Estimated by a model fitted to DFT

surrogate r²SCAN+rVV10 gives ZnS(110) [F-43m]/InGaN<sub>2</sub>(100) [Pmc2<sub>1</sub>] [wurtzite (11-20)] an interfacial work of separation of 1 J/m^2.

surrogate r²SCAN+rVV10 gives SmRh(111) [Pm-3m]/Al(111) [Fm-3m] an interfacial work of separation of 3.4 J/m^2.